# ML estimates (not first-principles results)

compound & symmetry & system & functional & remark & result \\
\hline
Cd3AsBr3 & Pm-3m & As on Br's site & ML-DD-RSH-CAM & further charges may be stable & transition level above valence band (0/-1) 0.91 eV \\
NbAuHg & I4mm, tetragonal & - & ML-OFR2 & - & predicted band gap 0.00 eV \\